# ML estimates for possibly hypothetical materials

[ML-r2SCAN] B4 Rh4 Y1 (space group P4₂/n, No. 86): shear elastic modulus = 75 GPa
[ML-HSE06] Cd1 Cl11 K4 Mn2 Tl1 (space group P1, No. 1): predicted Eg = 4.13 eV
[ML-r2SCAN] CrPt4 (space group I4/m), (101) surface: workfunction = 4.85 eV
[ML-r2SCAN] PtIn₂/CdTe(110): interfacial energy = 0.73 J/m^2
[ML-r2SCAN] Fe₂As/Si(111): interfacial energy = 1.50 J/m^2
[ML-r2SCAN] Al₀.₅Ta₀.₃₁Si₀.₁₉O₁.₉₀₅ glass (remark: a learned potential made the glass): predicted electronic gap counting tail states = 3.82 eV
[ML-r2SCAN] Cs1 O8 Pt1 S2 (space group P1̄, No. 2): formation energy = -1.36 eV/atom
[ML-r2SCAN] Al1 Co1 Ge3 Ni3 (space group R3, No. 146): shear elastic modulus = 68 GPa